* O-terminated diamond(110)–PdGe interface: ML-r2SCAN meta-GGA interface energy E<sub>int</sub> 1.3 J m-2
* Si(111)–YAu interface: ML-r2SCAN meta-GGA interface energy E<sub>int</sub> 0.2 J m-2